## tetragonal Sn₃FeTi₄ (P4/mmm, no. 123)
ML-r2SCAN results
mean-field estimate of the ordering temperature: 865 K